## a-Zr-Al-O-N (cation ratio Zr:Al = 57:43, N/(N+O) = 0.73)
ML-r2SCAN+rVV10 results
remark: a learned potential made the glass
⟨CN_cation⟩: 5.00

## Ta6MoPt [I4/mmm]
ML-DFT-r2SCAN results
elastic modulus (E): 248 GPa